# Predictions of a model fitted to DFT for known or invented materials (not first-principles results)

A (0 0 1)-oriented surface of B1 Ca1 F4 Na1 O4 S1 (I4̄m2, #119) (from the bulk band edges) was studied in ML-HSE06, where its valence band maximum below the vacuum level equals 8.99 eV. The (-111) surface of C7H8BrNO (P-1) was studied in ML-r2SCAN+rVV10, where its valence band maximum below the vacuum level equals 5.66 eV. amorphous La₀.₄₇Si₀.₃₆Y₀.₁Ti₀.₀₇O₁.₇₁₅ was studied in ML-HSE06 (remark: a learned potential made the glass), where its estimated E_g including tail states equals 5.16 eV. Within ML-r2SCAN+rVV10, Al (001) on α-MoB-structured MoB (110) (remark: this method failed a lab check) is found to have a work of separation W_sep of 3.06 J/m^2. Within ML-r²SCAN, a (5 1 0)-oriented surface of Co6 Fe4 Pt7 V1 (C2/m, #12) is found to have an E_vac − E_F of 4.99 eV. Ag3 Ga1 Ge2 Sc12 (Imm2, #44) was studied in ML-r²SCAN (remark: without LO-TO splitting), where its highest Γ-point phonon frequency equals 276 cm-1. Fm-3m LiCl(100) on R-3m Sb2Te2Se(0001) was studied in ML-r2SCAN+rVV10 (remark: this method failed a lab check), where its work of separation W_sep equals 0.22 J/m^2. amorphous Hf₀.₆Ti₀.₂₇Si₀.₁₃O₂ was studied in ML-r2SCAN+rVV10 (remark: a learned potential made the glass), where its ΔE_f equals -3.51 eV/atom. Cr2 In3 S9 Sc1 (P1, #1) was studied in ML-r²SCAN, where its B_0 equals 61 GPa. Within ML-r2SCAN+rVV10 with HSE06 band edges, Pbam Ru5Si3(010) on I4mm BaSrTi2O6(110) [perovskite (100)] (remark: this method failed a lab check) is found to have a Schottky barrier height for electrons of 0.36 eV. Within ML-r²SCAN, a (2 1 0)-oriented surface of cerium diphosphide (Pnma, #62) is found to have a surface energy of 0.85 J/m^2. A (0 0 1)-oriented surface of magnesium tellurite (P2₁/m, #11) (from the bulk band edges) was studied in ML-HSE06, where its valence band maximum below the vacuum level equals 6.17 eV.